## rhombohedral Ba2Mg6AgGa (R-3m), neutral missing Ag atom (VAg), Ag-rich
ML-DFT (r2SCAN) results
energy of formation: 1.3 eV

## amorphous Lu46Co23B16Si15 oxide
ML-DFT (r2SCAN) results
remark: a learned potential made the glass
static k value: 12

## Cu(111) coating on brookite-structured TiO2(001)
ML-r2SCAN+rVV10 results
remark: this method failed a lab check
reversible work per unit area to separate the interface into two free surfaces: 1.0 J/m2

## KSb0.5Nb0.5O3/NaTaO3, coherently strained to (001)-oriented YLuO3
an ML model of a dielectric-dependent hybrid+SOC results
remark: this method failed a lab check
band offset VBM(KNb0.5Sb0.5O3) − VBM(NaTaO3): -0.2 eV

## orthorhombic Cs2Mg3O4 (Ibam), carriers: both
ML-HSE06 with spin-orbit coupling where it matters results
CBM effective mass: 0.4 m_e

## cubic Ag17Rh12 (I-43m), (211)-oriented surface
ML-DFT (r2SCAN) results
surface energy: 1.3 J/m2

## GaSb/In0.25Al0.75As0.1875Sb0.8125, coherently strained to (110)-oriented InAs
ML-HSE06+SOC results
remark: this method failed a lab check
band offset CBM(In0.25Al0.75As0.1875Sb0.8125) − CBM(GaSb): 0.3 eV

## hexagonal RaGdSi4N7 (P63mc)
ML-hybrid DFT (HSE06) results
predicted band-gap energy: 4.0 eV

## trigonal NaZnAlCl6 (P-31c), absolute temperature 300 K
ML-DFT (r2SCAN) results
monoisotopic lattice thermal conductivity: 1.3 W/m-K

## TbTe(100) on Sc2O3(110)
ML-r2SCAN+rVV10 with HSE06 band edges results
remark: this method failed a lab check; 4f levels left out
n-SBH: 1.0 eV

## monoclinic KMn3O6 (Cm), absolute temperature 300 K
ML-r2SCAN+U results
monoisotopic lattice thermal conductivity: 8 W/m-K

## orthorhombic Sr3Ge3S18N4 (Fddd)
ML-DFT (r2SCAN) results
remark: without LO-TO splitting
top zone-centre optical mode: 987 cm^-1

## P-4m2 CdZnTe2(100) [zincblende (110)] on Pbca ZnAs(010)
ML-r2SCAN+rVV10 results
remark: this method failed a lab check
work per unit area to separate the interface into two free surfaces: 0.6 J/m2

## monoclinic Co3O2F4 (P21/c)
ML-r2SCAN+U+rVV10 results
predicted band-gap energy: 1.1 eV

## cubic La2NiMnO6 (Fm-3m), (111)-oriented surface
ML-r2SCAN+U results
surface energy: 1.6 J/m2

## triclinic Ba4HfCd2Se8 (P-1)
ML-r2SCAN+rVV10 and HSE06 results
static dielectric constant ε_0: 17